We used a machine-learned model to estimate what the named method would give for every value below; these are not calculations or measurements. Some random noise has been added.

The pair binding energy (neutral defects, positive = bound) that surrogate HSE06 assigns to Sn on Si's site next to interstitial S in 3C-SiC (F-43m) is 0.9 eV.
For reference, the surrogate HSE06 pairing energy (neutral pair from neutral constituents, isolated defects minus complex) for a Fe interstitial neighboring a W-for-Al substitution in zinc-blende aluminum arsenide (F-43m, #216) is about 1.9 eV.
If surrogate HSE06 is used for a nearest-neighbor P_O–Ru_Cu pair in Cu2O (Pn-3m), the resulting E_bind (neutral pair from neutral constituents, energy released on pairing) is 1.4 eV.
Going by surrogate HSE06, the E_bind (energy cost of separating the pair) for neutral pair from neutral constituents for a H–Cu defect pair (H_As–Cu_i) in GaAs should be about 1.9 eV.
The binding energy (positive if they attract) (between neutral defects) obtained with surrogate HSE06 for P on O's site next to interstitial Cr in ZrSiO4 (I41/amd) is 4.3 eV.
For the pairing energy (neutral pair from neutral constituents, positive = bound) of S on N's site next to interstitial Zr in beta-Si3N4 (P63/m), surrogate HSE06 yields about 0.77 eV.
System: a Mo_Sn-P_Sn pair in tetragonal tin monoxide; functional: surrogate HSE06; binding energy for neutral defects (positive if bound): 0.52 eV.
The predicted complex binding energy (energy released on pairing) for neutral pair from neutral constituents for arsenic-site silicon next to a fluorine interstitial in zincblende gallium arsenide (#216), using surrogate HSE06, is 1.09 eV.
We report the surrogate HSE06 Eb for neutral defects (energy released on pairing) for As on Mg's site next to interstitial Mn in MgO (Fm-3m) as 4.5 eV.
The surrogate HSE06 prediction for the binding energy E_b for neutral pair from neutral constituents (positive = bound) of the vacancy–iron complex (Vac_Zn–Fe_i) in monoclinic InGaZnO4 (IGZO) (P2/m, compositionally ordered alloy) is about 6.3 eV.
For reference, the surrogate HSE06 binding energy (> 0 is attractive) for neutral defects for the (Moᵢ + Feᵢ) complex in rutile TiO₂ is 0.1 eV.
